Rough figures, taken from calculations and perturbed at random.

Method: approximate HSE; property: valence band discontinuity ΔE_v (positive if higher in Al0.5Ga0.5As); structure: the interface between Al0.5Ga0.5As and the GaAs(001) substrate; value: about -0.25 eV.
According to approximate HSE, the metastable (2+/+) charge transition level above the VBM for a P vacancy defect in zinc-blende GaP (F-43m) (remark: v_P can rearrange into a lower defect) equals 0.03 eV.
Based on approximate r²SCAN, the change in the band offsets of Si0.5Ge0.5 relative to Si for an interfacial C_Ge or C_Si defect in the Si0.5Ge0.5/Si(110) heterostructure (incorporated dose: 0.6x10^14 at/cm2) (remark: the alloy is an ordered stand-in) is estimated at 0.01 eV.
In the approximate r²SCAN description of an interfacial As_Ge or As_Si defect in the Si0.75Ge0.25/Si(110) heterostructure (incorporated dose: 1.19x10^14 at/cm2) (remark: the alloy is an ordered stand-in), the substitutional impurity energy in the third atomic plane of silicon, referenced to the principal interface site is 0.1 eV.
Within the approximate HSE06 + SOC approximation, the valence band discontinuity ΔE_v (positive if higher in the first layer) for the In0.75Ga0.25As0.1875P0.8125–Zn0.6875Cd0.3125Se0.75Te0.25 heterointerface, coherently strained to (110)-oriented InP takes the value 0.2 eV.
Property: upper bound for the barrier height of long-range 3-D migration; system: Mn migration by the interstitial mechanism in GaN (P63mc, wurtzite, charge +2, unpaired electrons: 5); approximate r²SCAN value: 1.52 eV.
With exchange and correlation described by approximate HSE, the metastable (5+/4+) charge transition level above the VBM for an interstitial H atom next to substitutional S on the O site in β-Ga2O3 (C2/m) (remark: S_O–H_i(+5) may not be converged; the host may rearrange around S_O–H_i(+5)) is about 1.7 eV.
For the (-/2-) charge transition level above the VBM for a Si vacancy defect next to substitutional F on the O site in α-quartz O2Si (P3_221), the approximate PBE0 value is about 4.61 eV.
As for Ge/Si0.9375Ge0.0625 on Ge(001), the valence band discontinuity ΔE_v (positive if higher in the first layer) with approximate HSE06 + SOC comes out at about 0.6 eV.
With approximate dielectric-dependent hybrid + SOC, the conduction band discontinuity ΔE_c (positive if higher in the second layer) for the SrZrO3–SrHfO3 heterointerface, coherently strained to (001)-oriented SrHfO3 (remark: this method failed a lab check: barrier for electrons) is 0.52 eV.
The approximate r2SCAN+rVV10 functional places the work of interfacial separation for MgO(100) with a Hf3Te2(001) overlayer (remark: this method failed a lab check: work of separation) at about 0.38 J m-2.
Estimated conduction band discontinuity ΔE_c (positive if higher in the top layer) for 1L-Bi2Se3/1L-GaS (approximate r2SCAN+rVV10 with HSE06 band edges): about -1.9 eV.
